Properties predicted by machine learning for real and hypothetical materials (not first-principles results)

At the ML model of the study of a defect (r2SCAN, against HSE06's band edges) level, interstitial H (Hᵢ) in La₂TaBeSi₂N₇ (Pc, #7) (remark: further charges may be stable) shows a defect's formation energy in mid-gap, under the growth that favours it of 0.71 eV. According to ML-r2SCAN, Cs₃Ga₂Hg₂B₃S₁₀ (Cm, #8) has an electron effective mass of 0.96 electron masses. According to ML-r2SCAN with HSE06 band edges, Zr₅Pb₃ on an InP(110) substrate (remark: this method failed a lab check) has an electron barrier of 0.26 eV. At the ML-PBEsol+U level, CuN₂O₆ (Pbcn, #60) shows a static dielectric constant of 5.96. According to an ML model of the study of adsorption in HSE06+D4 (starting from r2SCAN's structures), a (10-12) slab of Lu₂Ga₄O₉ (P-3c1, #165) has an adsorption energy of H by HSE06+D4 of -0.39 eV. According to ML-r2SCAN with HSE06 band edges, O on F's site in Ba2Mg3F10 (C2/m) (remark: further charges may be stable) has a transition level above valence band (+1/0) of 1.75 eV. At the ML-r2SCAN level, Na₂Y₃BO₄N₂ (R-3m, #166) shows an electronic permittivity by r2SCAN of 3.70. According to ML-r2SCAN, a (2-1-11) slab of Be₃AlN₃ (P-31m, #162) (from the bulk band edges) has an ionization energy of 5.03 eV. At the ML-r2SCAN+rVV10 level, amorphous Si66Zr25Co9 oxynitride with 18% N (remark: a learned potential made the glass) shows a formation energy of -2.67 eV/atom. At the ML-r2SCAN level, NiHg₂ (P6/mmm, #191) shows a bulk modulus of 88 GPa. At the ML-r2SCAN level, Be₆Sb₇P₁₇O₁₈ (I-42d, #122) shows an electronic permittivity by r2SCAN of 5.93. At the ML-r2SCAN+rVV10 level, amorphous GeTeS (atomic ratio Ge:Te:S = 33:44:23) (remark: a learned potential made the glass) shows a formation energy of -0.06 eV/atom. According to ML-r2SCAN+rVV10 with HSE06 band edges, C2/c LaNbO4(110) on P4/nmm Ba2OTe(001) has a valence offset (film less substrate) of -2.17 eV. According to ML-r2SCAN, BaPtSn₃ (Cmmm, #65) (remark: without LO-TO splitting) has a highest zone-center phonon of 174 cm⁻¹. According to ML-r2SCAN+rVV10, amorphous Nb–Ti–Zn–O (17.8 at.% Nb, 10.9 at.% Ti, 2.5 at.% Zn and 68.8 at.% O) (remark: a learned potential made the glass) has a density of 4.34 g/cm³. According to ML-r2SCAN+rVV10, Pm-3m SrTiO3(100) on F-43m ZnS(110), fit 2 (remark: this method failed a lab check) has a work of separation of 0.66 J/m². According to ML-r2SCAN+rVV10 with HSE06 band edges, In(101) on LiNbO3(11−20) (lithium niobate structure) has an electron barrier of 0.58 eV. At the ML-r2SCAN+U level, a neutral O-site vacancy (V(O)) in Sn₁₀Ge₂B₃AsO₂₀ (C2/m, #12) (O-rich limit) shows a formation energy of 3.32 eV. At the ML-HSE06 level, GaHF4 (P21/c) shows an estimated band gap of 8.29 eV. According to ML-r2SCAN+rVV10, the PtAl(100)/Ca(110) interface, lattice match 3 (remark: this method failed a lab check) has a work of separation of 2.11 J/m². At the ML-r2SCAN+rVV10 with HSE06 band edges level, an ε-GaSe(0001)/CuAlS₂(101) junction shows a valence offset (film less substrate) of 0.54 eV. According to ML-DD-RSH-CAM, a Li-on-Be substitution (Li(Be)) in Zn₃BeSe₄ (P-43m, #215) (remark: further charges may be stable) has a transition level above valence band (0/-1) of 0.23 eV. At the ML model of a dielectric-dependent hybrid+SOC level, the K₀.₅Ag₀.₅Ta₀.₇₅Nb₀.₂₅O₃/KNb₀.₂₅Ta₀.₇₅O₃ heterojunction on a (001) GdScO₃ substrate (remark: this method failed a lab check) shows a hole barrier from the first layer into the second of 0.33 eV. At the ML-HSE06 level, TlAsO₂ (Pbcm, #57) shows an estimated band gap of 3.32 eV. According to an ML model of a dielectric-dependent hybrid+SOC, the NaSb₀.₇₅Ta₀.₂₅O₃/SrTi₀.₇₅Sn₀.₂₅O₃ heterojunction on a (001) KTaO₃ substrate (remark: this method failed a lab check) has a hole barrier from the first layer into the second of -0.55 eV. At the ML-r2SCAN level, Rb₂PbNb₂O₇ (Imm2, #44) shows a hole mass of 1.64 m_e. At the ML model of a dielectric-dependent hybrid+SOC level, β-Al1.5In0.25Ga0.25O3/β-AlIn0.25Ga0.75O3 on β-Al1.5In0.5O3(−201) (remark: this method failed a lab check) shows an electron barrier from the first layer into the second of -0.37 eV. According to ML-r2SCAN, a neutral O-site vacancy (V(O)) in NaCuPtO₄ (Imma, #74) (O-rich limit) has a formation energy of 1.95 eV. According to ML-r2SCAN, Zr4SbAsP2 (P-6m2) has a plasma frequency of 2.56 eV. According to ML-r2SCAN, Bi-doped Pd at 500 K has a free energy of segregation to grain boundaries of -0.43 eV. At the ML-HSE06+SOC level, the Zn₀.₃₁₂₅Mg₀.₆₈₇₅S₀.₆₂₅Se₀.₃₇₅/Mg₀.₃₇₅Cd₀.₆₂₅S heterojunction on a (001) GaAs substrate (remark: this method failed a lab check) shows a hole barrier from the first layer into the second of 0.05 eV. According to ML-r2SCAN, a film of largely disordered La₃Ta on HfSiO₄ (remark: a learned potential made the glass) has a unrelaxed work of separation of 3.22 J/m².